Surrogate-model predictions

We ran ML-r²SCAN+rVV10 on V$_{2}$C (110) (Pbcn)/LuPd (100) (Pm-3m) and found that its work of separation is 3.69 J/m².
We ran ML-r²SCAN+rVV10 on MoC (10-10) (P-6m2)/Pa (101) (I4/mmm) and found that its work of separation is 5.49 J/m².
When MgCu$_{2}$ (100) (Fd-3m)/HfZrO$_{4}$ (001) (P2$_{1}$) [ferroelectric hafnia (100)] is calculated with ML-r²SCAN+rVV10 (remark: this method failed a lab check: work of separation), the work of separation is 1.64 J/m².
When P63/mmc Ti(10-10) on Fd-3m Ge(100) is calculated with ML-r²SCAN+rVV10 (remark: this method failed a lab check: work of separation), the work of separation is 3.56 J/m².